Formula	Space group	Theory	Remark	Result
3C-SiC(110)–CaSi interface	-	ML-DFT-r2SCAN	-	interface energy 1.97 J/m2
Sr₄As₂O(001) [I4/mmm] grown on Ge(110) [Fd3̄m]	-	ML-r2SCAN+rVV10 with HSE06 band edges	-	valence band offset (Sr₄As₂O relative to Ge) -1.02 eV
Ti₃AlC₂(0001) [P6₃/mmc] contact to SiS₂(110) [Ibam], coincidence cell 3	-	ML-r2SCAN+rVV10 with HSE06 band edges	this method failed a lab check	barrier height ΦBn 1.84 eV
Er₃YS₆	P2₁/m	ML-r2SCAN+rVV10	-	lattice contribution to the thermal conductivity at 300 K (directional average, single isotope per element, r2SCAN + BTE) 3.9 W m⁻¹ K⁻¹
Cd(0001) on ZnTiO₃(101̄4)	-	ML-r2SCAN+rVV10	this method failed a lab check	ideal work of separation 0.55 J/m2
TiCoPdGa	F4̄3m	ML-DFT-r2SCAN	-	plasma energy ħω_p 2.70 eV
amorphous ZrO₂ covered by crystalline AlAg	-	ML-DFT-r2SCAN	a learned potential made the glass	rigid work of separation 1.86 J/m2
a-S₀.₆₉As₀.₁₆Ge₀.₁₅	-	ML-r2SCAN+D3	a learned potential made the glass	predicted gap without tail states 2.37 eV